ML-HSE predicts that Ge substituting for P (GeP) in La1 P6 Si2 (space group #36) (remark: further charges may be stable) has a transition level above valence band (0/-1) of 0.18 eV.

ML-HSE gives N on S's site in H35C32SN3 (space group P-1) (remark: further charges may be stable) a transition level above valence band (0/-1) of 2.07 eV.